Neural-network predictions for real and hypothetical materials (not simulated directly)

| Crystal | Theory | Remark | Work of separation [J/m²] |
|---|---|---|---|
| Co(0001) on MoN(0001) (δ-MoN structure) | ML-r²SCAN+rVV10 | this method failed a lab check | 3.5 |
| NiAl (110)/IrSi (011) | ML-r²SCAN+rVV10 | this method failed a lab check | 3.0 |
| Ni (001)/La2O3 (0001) | ML-r²SCAN+rVV10 | this method failed a lab check | 1.5 |
| Ag(001) on SiC(11−20) (4H structure) | ML-r²SCAN+rVV10 | this method failed a lab check | 1.9 |
| Sr (111)/Nb2C (01−11) | ML-r²SCAN+rVV10 | this method failed a lab check | 1.7 |
| Ta (110)/Zr-terminated CaZrO3 (010) | ML-r²SCAN+rVV10 | this method failed a lab check | 2.2 |
| Al (111)/W2C (101) | ML-r²SCAN+rVV10 | this method failed a lab check | 3.4 |
| Cu3Au(111) on Hf-ended SrHfO3(010) (orthorhombic perovskite structure) | ML-r²SCAN+rVV10 | this method failed a lab check | 1.1 |
| Ir (001)/La2SiO5 (100) | ML-r²SCAN+rVV10 | this method failed a lab check | 1.5 |
| Al (111)/YB2 (10−11) | ML-r²SCAN+rVV10 | this method failed a lab check | 2.2 |
| Mo (110)/VC (001) | ML-r²SCAN+rVV10 | this method failed a lab check | 4.1 |
| Pd(111) on GaN(10−10) (wurtzite structure) | ML-r²SCAN+rVV10 | this method failed a lab check | 2.4 |
| Cd(0001) on BaO-ended BaSnO3(001) (cubic perovskite structure) | ML-r²SCAN+rVV10 | this method failed a lab check | 0.6 |
| Ni (111)/Ti-terminated Ti2AlN (0001) | ML-r²SCAN+rVV10 | this method failed a lab check | 5.6 |
| Ga(010) on Al2O3(01−12) (corundum structure) | ML-r²SCAN+rVV10 | this method failed a lab check | 0.9 |
| Pt (111)/Ti-terminated Ti2SC (0001) | ML-r²SCAN+rVV10 | this method failed a lab check | 5.9 |
| W (110)/TaSi2 (10−11) | ML-r²SCAN+rVV10 | this method failed a lab check | 4.5 |
| Pb(111) on LaScO3(100) (orthorhombic perovskite structure) | ML-r²SCAN+rVV10 | this method failed a lab check | 0.6 |
| Ru(0001) on NbB(010) (CrB structure) | ML-r²SCAN+rVV10 | this method failed a lab check | 5.1 |
| Pb (001)/LiNbO3 (11−20) | ML-r²SCAN+rVV10 | this method failed a lab check | 0.3 |
| Co (0001)/RhSi (110) | ML-r²SCAN+rVV10 | this method failed a lab check | 3.5 |
| Ca(111) on CaWO4(112) (scheelite structure) | ML-r²SCAN+rVV10 | this method failed a lab check | 1.4 |
| CoAl (110)/ThO2 (110) | ML-r²SCAN+rVV10 | this method failed a lab check | 1.1 |
| AgMg (110)/RhSi (110) | ML-r²SCAN+rVV10 | this method failed a lab check | 2.2 |
| Mg (0001)/TaN-terminated Ta2N (10−11) | ML-r²SCAN+rVV10 | this method failed a lab check | 1.9 |
| Pt (001)/BaWO4 (101) | ML-r²SCAN+rVV10 | this method failed a lab check | 0.7 |
| Rh (111)/Ti5Si3 (10−10) | ML-r²SCAN+rVV10 | this method failed a lab check | 5.4 |
| Os (0001)/SrMoO4 (112) | ML-r²SCAN+rVV10 | this method failed a lab check | 0.9 |
| Li(110) on HfSi2(101) (C49 structure) | ML-r²SCAN+rVV10 | this method failed a lab check | 2.0 |
| Os(0001) on LiF(110) (rock salt structure) | ML-r²SCAN+rVV10 | this method failed a lab check | 0.6 |
| Co (0001)/W2C (101) | ML-r²SCAN+rVV10 | this method failed a lab check | 4.2 |
| Co (0001)/rutile-type SiO2 (100) | ML-r²SCAN+rVV10 | this method failed a lab check | 0.5 |